Surrogate-model predictions

## cubic Ta(110) grown on cubic CsH(100)
ML-r2SCAN+rVV10 results
remark: this method failed a lab check: work of separation
separation work: 0.84 J/m^2

## cubic NbIr3(100) grown on monoclinic ZrSe3(001)
ML-r2SCAN+rVV10 results
remark: this method failed a lab check: work of separation
separation work: 2.33 J/m^2